Read every value below as a machine-learned estimate of what the stated method would give, not as a calculation or measurement. Some random noise has been added.

The entry for Ti substituting for Si and substitutional Ru on the Si site on neighbouring sites in Si records the estimated HSE06 complex binding energy (sum of the two neutral formation energies minus that of the neutral pair) as 1.0 eV.
Estimated total binding energy (fully separated minus clustered, neutral charge states throughout) for the vacancy-centred GaP2V cluster in Si (estimated HSE06): about 4.6 eV.
Applied to germanium with F substituting for Ge sitting right next to the Ti_Ge substitutional defect, estimated HSE06 gives the binding energy (drop in energy from two distant neutral defects to one neutral pair) as about 2.6 eV.
[estimated HSE06] The overall cluster binding energy (all species neutral, positive when more stable than the fully separated parts) for the dopant-decorated vacancy Te2NV in Ge is 6.7 eV.
In the estimated HSE06 description of SiGe with Pt on the Ge sublattice sitting right next to In on the Ge sublattice, the binding energy (neutral pair relative to its separate neutral parts, positive if bound) is 0.40 eV.
If estimated HSE06 is used for the Fe interstitial added to a vacancy decorated with two In on adjacent substitutional sites in Si (Fd-3m), the resulting neutral-interstitial binding energy is 2.01 eV.
Checked the estimated HSE06 pair binding energy (energy of the isolated neutral defects minus that of the neutral pair) for a single F atom replacing Ge and the Pd_Ge substitutional defect on neighbouring sites in SiGe and got 0.98 eV.
For a cluster of two B and one Zn substituted next to a vacancy in silicon (remark: all defects neutral), we find the estimated HSE06 overall binding energy to be about 3.0 eV.
Within estimated HSE06, the binding energy for a substitutional Hf atom paired with a substitutional O atom at nearest-neighbour distance in germanium (remark: all defects neutral) comes to about 3.4 eV.
Going by estimated HSE06, the binding energy (drop in energy from two distant neutral defects to one neutral pair) for the nearest-neighbour pair of one Cr atom in an interstitial position and the C_Si substitutional defect in silicon should be about 0.8 eV.
For a system consisting of the Sc interstitial next to the Zr interstitial in silicon, the estimated HSE06 pair binding energy (energy of the isolated neutral defects minus that of the neutral pair) is 1.3 eV.
Within the estimated HSE06 approximation, the sequential binding energy (energy with which the preformed neutral cluster holds one further neutral interstitial) for one Al atom in an interstitial position added to a vacancy with two Bi on neighbouring lattice sites in silicon takes the value 3.98 eV.
